These calculated values have been blurred a little, so none is exact

| crystal | space group | system | method | remark | transition level above valence band (+4/0) [eV] |
|---|---|---|---|---|---|
| monoclinic HfO2 | P21/c | S_O substitution paired with a silicon atom occupying a hafnium site | approximate HSE06 | S_O–Si_Hf(+4) has rearranged away from the named sites; a level of S_O–Si_Hf may be missing | 2.46 |